Estimates, from a fitted model

# ML-estimated band gap [electron-volts]; ML-estimated bulk modulus B [GPa]
CoCsAsO4 is 3.35, 38.8
YGaS3 is 2.87, 55
Rb3Sb2Cl9 is 2.80, 14.7
Zn2TeO is 1.59, 75
HoBSb2O8 is 3.57, 138
MnBi2O4 is 2.16, 53
K4Al6Si3O17 is 7.12, 66
Cs0.9Li0.1HgCl3 is 3.07, 29.7
Rb3P0.3Ta1.7AsS11 is 2.20, 17.6
W2Sr3O9 is 3.95, 96
P3Sb2O9 is 4.78, 32.5
CuGeSnO5 is 3.01, 118
AlGa3NS2Cl5 is 4.10, 22.2
Ca2Mg(BO3)2 is 7.41, 109
Ga3YS6 is 2.90, 52
GaB6 is 1.75, 160